selenium in molybdenum at 900 K; ML-DFT-r2SCAN; free energy of segregation to grain boundaries -1.41 eV
C8H12N2O8Zn (P21/c); ML-DFT-HSE06; formation energy -0.68 eV/atom
Mn4Ni6CuGe6 (manganese nickel copper germanide) (Im-3m); ML-DFT-r2SCAN; plasma frequency 2.98 eV
Sn2AsP (Amm2); ML-DFT-r2SCAN; shear modulus 34.6 GPa
Sc2LaPt3 intermetallic (P4/mmm); ML-DFT-r2SCAN; shear modulus 34.9 GPa
CsSmMo2O8 (cesium samarium molybdenum oxide) (P-3m1); ML-DFT-r2SCAN (remark: 4f levels left out); predicted band gap 4.57 eV
film of R-3m NaErS2 (10-14) on P42/mnm SnO2 (110), fit 2; ML-r²SCAN+rVV10 with HSE06 band edges (remark: 4f levels left out); valence offset (film less substrate) 2.16 eV
C2H12B2N2 (P21/c); ML-r²SCAN+rVV10; hole mass 4.4 m_e
NaLi3Si4O10 (C2/m), Tb dopant on a Na site (Tb_Na); ML-r²SCAN with HSE06 band edges (remark: further charges may be stable; 4f levels left out); transition level above valence band (+1/0) 5.91 eV
PtS2 monolayer in contact with As (0001); ML-r²SCAN+rVV10; unrelaxed work of separation 0.28 J/m²
HfRh11P (C2/m); ML-DFT-r2SCAN; formation energy -0.32 eV/atom
Zr3Si3Ir4Rh2 (R3m), (10-11) slab; ML-DFT-r2SCAN; work function 3.88 eV